Output of a DFT surrogate for possibly hypothetical materials:

Q: What does ML-DFT (r2SCAN) give for a neutral Se vacancy in Cd3SnP2Se2 [P-4m2]?
A: The change in net spin moment caused by a single vacancy is 0.000 Bohr magnetons.

Task: estimate the ML-DFT (r2SCAN) result for Au5 B2 V4 [Ibam].
Answer: DOS spin polarization at EF 3 %

Q: What does ML-DFT (r2SCAN) give for Co6Ir [P-3m1]?
A: The ρλ along the worst axis is 9.5 ×10⁻¹⁶ Ω m².

Task: estimate the ML-r²SCAN+rVV10 result for Ca1 Ge1 Ni1 [C2/m].
Answer: ratio of absorption cross-section to particle volume for a small sphere suspended in water at wavelengths of 700 to 1350 nm 7.20 μm²/μm³

Task: estimate the ML-DFT (r2SCAN) result for B2 Er2 Ir5 Nb1 [P4/mbm].
Answer: Fermi-level density of states 0.296 per eV per atom

Task: estimate the ML-r²SCAN+rVV10 result for the hafnium nitride (100)/germanium tetrafluoride (001) [I4/mmm] interface.
Answer: interface dipole potential step ΔV -4.29 eV

Q: What does ML-DFT (r2SCAN) give for O6 Pd3 Ti1 [P63/mcm]?
A: The ε″ (interband, 2 eV) is 9.0.

Q: What does ML-DFT (r2SCAN) give for Cs1 N3 [R3m]?
A: The dE_g/dP is 28 meV/GPa.

Task: estimate the ML-DFT (r2SCAN) result for Bi1 O2 Te1 Y1 [P21/m].
Answer: transverse acoustic velocity 2.00 km s⁻¹

Q: What does ML-DFT (r2SCAN) give for Sr4La4Al3BO16 [P21/c]?
A: The conduction-band polaron mass is 3.17 m₀.

Task: estimate the ML-DFT (r2SCAN) result for Y3Sc3S4 [I4mm].
Answer: Pugh's ratio B/G 1.71

Task: estimate the ML-DFT (r2SCAN) result for Li3 Ni2 Zn8 [I-43m].
Answer: ε″ (interband, 5 eV) 4.36

Q: What does ML-DFT (r2SCAN) give for In1 Pd4 Si3 Y2 [P-4m2]?
A: The product of resistivity and electron mean free path along the most favourable axis is 10.9 ×10⁻¹⁶ Ω m².

Task: estimate the ML-rev-vdW-DF2 result for I3 K2 Sc7 Te10 [P21].
Answer: magnetic moment 0.000 μB per atom

Task: estimate the ML-r²SCAN+rVV10 result for Al2 As4 Ge2 Mg1 [P21/m].
Answer: estimated minimum direct energy gap 0.78 eV

Q: What does ML-DFT (r2SCAN) give for Al10 Co1 Ga6 Sc3 [P1]?
A: The Debye temperature (ΘD) is 437 K.

Task: estimate the ML-DFT (r2SCAN) result for Ca5 Cu2 Pd1 [I4/mcm].
Answer: Fermi-level density of states 0.568 per eV per atom

Task: estimate the ML-DFT (r2SCAN) result for Cu1 F3 Pt2 [I-4].
Answer: cohesive energy per atom 3.80 eV per atom

Task: estimate the ML-DFT (r2SCAN) result for Ti8In2Fe3N3 [P63mc].
Answer: bulk modulus 152 GPa

Q: What does ML-DFT (r2SCAN) give for Ge4 In2 Ir1 La24 Ru2 [P42/nnm]?
A: The ε″ (interband, 5 eV) is 6.48.

Q: What does ML-DFT (r2SCAN) give for Al13V3Ir15W4 [P3]?
A: The smallest intraband plasma frequency is 1.34 eV.

Q: What does ML-r²SCAN and r²SCAN+rVV10 give for Cs2TeBr6 [Fm-3m]?
A: The R (below Eg) is 0.114.

Task: estimate the ML-DFT (r2SCAN) result for Cu1 Ir1 Y21 Zn13 [R-3m].
Answer: T_lum (film thickness 10 nm) 29.0 %

Task: estimate the ML-r²SCAN+U result for BaCo(PO4)BrF [P-1].
Answer: P-wave velocity VP 4.32 km s⁻¹

Q: What does ML-DFT (r2SCAN) give for Br1 I2 Pb3 Re3 S12 [Imma]?
A: The valence-band density-of-states effective mass is 3.12 m₀.

Task: estimate the ML-DFT (r2SCAN) result for SrNiIrAu [R3m].
Answer: formation energy with SOC -0.30 eV per atom

Q: What does ML-DFT (r2SCAN) give for F9 Mo4 O3 [P1]?
A: The Young's modulus is 76 GPa.

Q: What does ML-r²SCAN+rVV10 give for Ag2 Se3 Sn1 [Imm2]?
A: The ε″ (interband, 1.5 eV) is 4.55.

Q: What does ML-DD-RSH-CAM give for sulfur-site fluorine in Pd1 S1 [P42/m] (remark: further charges may be stable)?
A: The (+/0) donor level below the conduction band is 0.00 eV.

Q: What does ML-DFT (r2SCAN) give for Mn1 O4 Y2 [Fd-3m] (at a temperature of 300 K)?
A: The heat-carrier mean free path (median) is 145 nm.

Q: What does ML-DFT (r2SCAN) give for SrCaAl2 [Amm2]?
A: The ε″ (interband, 5 eV) is 4.54.

Q: What does ML-r²SCAN+rVV10 give for F-43m BP(111)B on P-4m2 InGaAs2(001) [zincblende (100)]?
A: The minimum distance across the interface d_min is 2.09 Å.